Properties predicted by machine learning for possibly hypothetical materials:

According to ML-r2SCAN meta-GGA, triclinic NaGa₃Cu₈As₄Se₈S₈ (space group P-1, No. 2) (remark: without LO-TO splitting) has a highest zone-center phonon frequency of 361 cm⁻¹.